Within ML-r2SCAN, La5Ni2(11-1) surface (space group C2/c, No. 15) is found to have an E_vac − EF of 2.72 eV.

Within ML-r2SCAN+rVV10, CdV2O2F8 (space group P3m1, No. 156) is found to have a predicted energy band gap of 3.76 eV.

Within ML-r2SCAN+rVV10, Sr2ScInSe4 (space group P2/m, No. 10) is found to have a bulk modulus B0 of 49.0 GPa.

Within ML-HSE06, Na2In2SiS6 (space group Cc, No. 9) is found to have a predicted energy band gap of 3.31 eV.

Within ML-HSE06, the (0001) surface of CaPdTeO6 (space group P-31c) (from the bulk band edges) is found to have an ionisation energy of 6.05 eV.

Within ML-r2SCAN+rVV10 with HSE06 band edges, the cubic ScN(100)/orthorhombic RbO(011) interface is found to have a valence band offset of ScN with respect to RbO of 0.05 eV.

Within ML-r2SCAN+rVV10, monolayer WSSe (S side down) on an In(101) electrode is found to have an unrelaxed interfacial cleavage energy of 0.42 J/m^2.

Within ML-r2SCAN+rVV10, monolayer phosphorene on a CoSi2(110) electrode is found to have an unrelaxed interfacial cleavage energy of 1.93 J/m^2.

Mo2O5 (space group P21, No. 4) was studied in ML-r2SCAN, where its clamped-ion dielectric permittivity ε(∞) equals 8.4.

Within ML-r2SCAN, GdNbO4 (space group Cmc21, No. 36) is found to have a shear modulus of 62 GPa.

Within ML-r2SCAN with hybrid band edges, the GaN/SmO1.09N0.27 interface (remark: a learned potential made the glass; this method failed a lab check; 4f levels left out) is found to have a conduction band discontinuity (Sm1O1.09N0.27 minus GaN) of 0.82 eV.

glassy SiTaOxNy (Si:Ta = 88:12, O:N = 92:8) was studied in ML-r2SCAN+rVV10 (remark: a learned potential made the glass), where its elastic modulus equals 77 GPa.